{"compound": "Nd3 Pd5 Sn5", "space_group": "C2/m", "method": "ML-r²SCAN", "plasma frequency [eV]": 3.40}
{"compound": "Nd1 Ni1 Sb2", "space_group": "P4/nmm", "system": "(102) slab", "method": "ML-r²SCAN", "work function φ [eV]": 4.09}
{"compound": "Cu1 Mo2 Si1", "space_group": "Ama2", "method": "ML-r²SCAN", "rigidity modulus [GPa]": 122}
{"compound": "junction between β-Ga1.5Al0.5O3 and β-Al0.75In0.5Ga0.75O3, strained to β-Lu0.75Ga1.25O3 (−201)", "method": "an ML model of a dielectric-dependent hybrid+SOC", "remark": "this method failed a lab check", "ΔEv (β-Al0.5Ga1.5O3 relative to β-Al0.75In0.5Ga0.75O3) [eV]": -0.25}
{"compound": "ScAl3/AlSb(110)", "method": "ML-r²SCAN", "interface energy [J m⁻²]": 0.95}
{"compound": "Na3AgDy4Cu24O32", "space_group": "Im-3", "method": "ML-r2SCAN+U", "compression modulus [GPa]": 155}
{"compound": "Pd(111) deposited on ScPO4(100)", "method": "ML-r2SCAN+rVV10 with HSE06 band edges", "Ec − EF at the interface [eV]": 2.67}
{"compound": "Ag1 Dy1 Te2", "space_group": "P-421m", "system": "lead substituting for tellurium (Pb_Te)", "method": "ML-r2SCAN+rVV10 with HSE06 band edges", "remark": "further charges may be stable; 4f levels left out", "donor level (+/0) above Ev [eV]": 0.39}
{"compound": "O33 Ti12 V2 Zn3", "space_group": "P-421m", "system": "at 300 K", "method": "ML-r²SCAN", "monoisotopic lattice thermal conductivity [W m⁻¹ K⁻¹]": 2.32}
{"compound": "Fe1 O8 Re2", "space_group": "C2/m", "system": "(20-5) slab", "method": "ML-r²SCAN", "surface energy [J m⁻²]": 0.22}
{"compound": "Cl6 Fr2 Li1 Lu1", "space_group": "Fm-3m", "method": "ML-HSE", "predicted energy band gap [eV]": 6.66}
{"compound": "bilayer CrSeBr", "method": "ML-r2SCAN+rVV10", "remark": "this method failed a lab check", "work of separation [J m⁻²]": 0.242}
{"compound": "Pt1 Rh1 Ti2", "space_group": "Cm", "method": "ML-r²SCAN", "predicted energy band gap [eV]": 0.00}
{"compound": "As2 Ba1 Sn1", "space_group": "I-42d", "method": "ML-DD-r2SCANH with spin-orbit coupling", "predicted energy band gap [eV]": 0.94}
{"compound": "Pd1 Ta4 W3", "space_group": "Fm-3m", "method": "ML-PBEsol+SOC", "intrinsic resistivity at 300 K [μΩ·cm]": 20.1}
{"compound": "Si34.5Sc3.4O37.9N24.2 glass", "method": "ML-r²SCAN", "remark": "a learned potential made the glass", "E_form [eV/atom]": -2.15}
{"compound": "Ge", "space_group": "Fd-3m", "system": "interstitial H, in the growth that favours it most", "method": "ML-r2SCAN with HSE06 band edges", "remark": "further charges may be stable", "formation energy (EF = Eg/2) [eV]": 2.07}
{"compound": "film of Tl3Ir on amorphous SiO2", "method": "ML-r²SCAN", "remark": "a learned potential made the glass; this method failed a lab check", "Φm,eff [eV]": 3.69}
{"compound": "NbS/H-terminated diamond(111)", "method": "ML-r2SCAN with HSE06 band edges", "remark": "this method failed a lab check", "Ec − EF at the interface [eV]": 4.76}
{"compound": "amorphous La65Sc35 oxide", "method": "ML-r2SCAN+rVV10", "remark": "a learned potential made the glass", "Young's modulus [GPa]": 92}
{"compound": "SrCa2VNiN4", "space_group": "P-1", "method": "ML-HSE", "predicted energy band gap [eV]": 1.59}
{"compound": "Tl(0001) deposited on Li2O(110)", "method": "ML-r2SCAN+rVV10", "remark": "this method failed a lab check", "work of separation [J m⁻²]": 0.55}
{"compound": "Al5 Fr1 S14 Zr3", "space_group": "P-3m1", "system": "at 300 K", "method": "ML-r2SCAN+rVV10", "monoisotopic lattice thermal conductivity [W m⁻¹ K⁻¹]": 3.19}
{"compound": "Ag1 Ga2 Y2", "space_group": "Cmmm", "method": "ML-r²SCAN", "plasma frequency [eV]": 3.98}